Estimates, from a fitted model

Table. ML-estimated band gap [eV].
Ca3CuRuO6 (space group No. 167) = 0.9
CdTiSe3 = 0.64
In2Se2.6Te0.4 = 1.6
Nd4Te3N2 = 1.3
Cs2Zn3Sn2S8 = 3.0
La4Ge2.85Si0.15S6O6 (space group No. 148) = 3.6
PdSe0.6S0.4O = 1.3
SiBiTe = 0.52
B2Sn2O7 = 4.5
Er2Ba3As4S16 = 2.5
K4Te3S14 = 2.2
Se3N2O2 = 2.3
AlI3O9 = 4.3
Er2S7Ru2 = 0.9
GaS8Sb4 (space group No. 216) = 1.7
Ba2FePbF9 = 3.5
Fe2Cu3Si2Cl3F15 = 2.6
Fe2MoP2WS12 = 1.6
SrYCuO3 = 3.4
La7.95Ce0.05Br3O10 = 5.2
InAg1.75Sb5.67Gd0.08Se11 = 0.9
La4In2FeS10 = 1.4
BeIn2GeSe6 (space group R3) = 2.0
PbS0.4Se0.6 = 0.27